BiDyTe₃ (space group P2₁/m) by ML-r2SCAN+rVV10 (remark: 4f levels left out) → predicted minimum direct band gap with spin-orbit coupling 0.53 eV
FeIn₂SiSe₆ (space group P2₁2₁2) by ML-r2SCAN+rVV10 → predicted minimum direct band gap with spin-orbit coupling 0.74 eV
Tl6W3O8(TeO3)4 (space group C2/c) by ML-r2SCAN meta-GGA → predicted minimum direct band gap with spin-orbit coupling 3.11 eV
Dy4Sn2S11 (space group P2) by ML-HSE06 hybrid DFT (remark: 4f levels left out) → predicted minimum direct band gap with spin-orbit coupling 1.69 eV
CuPN₂ (space group R3̄m) by ML-r2SCAN meta-GGA → predicted minimum direct band gap with spin-orbit coupling 2.17 eV
RbBiO₂ (space group C2/c) by ML-GW (G0W0 from r2SCAN) → predicted minimum direct band gap with spin-orbit coupling 3.79 eV
Ac₂HgOsO₈ (space group C2/m) by ML-HSE06 hybrid DFT → predicted minimum direct band gap with spin-orbit coupling 2.07 eV
K₃Cu₂Ag₃Br₈ (space group I4̄2m) by ML-HSE06 hybrid DFT → predicted minimum direct band gap with spin-orbit coupling 2.39 eV
P₂₂H₂₈Br₂N₄O₂PtS₂ (space group P1̄) by ML-HSE06 hybrid DFT → predicted minimum direct band gap with spin-orbit coupling 2.96 eV
Na₂PoSe₄ (space group C2/m) by ML-HSE06 hybrid DFT → predicted minimum direct band gap with spin-orbit coupling 1.40 eV
Tl₂Pb₂Si₂O₇ (space group P3̄m1) by ML-HSE06 hybrid DFT → predicted minimum direct band gap with spin-orbit coupling 3.63 eV
BaAl(BO3)F2 (space group P-62c) by ML-HSE06 hybrid DFT → predicted minimum direct band gap with spin-orbit coupling 8.39 eV
Sr₄As₂IBr (space group R3̄m) by ML-HSE06 hybrid DFT → predicted minimum direct band gap with spin-orbit coupling 2.10 eV
Zr₂BeRuBi₂ (space group I4̄2d) by ML-HSE06 hybrid DFT → predicted minimum direct band gap with spin-orbit coupling 1.05 eV
YAlN₂ (space group Pna2₁) by ML-GW (G0W0 from r2SCAN) → predicted minimum direct band gap with spin-orbit coupling 4.28 eV
BaSi₆N₈ (space group Imm2) by ML-r2SCAN meta-GGA → predicted minimum direct band gap with spin-orbit coupling 4.04 eV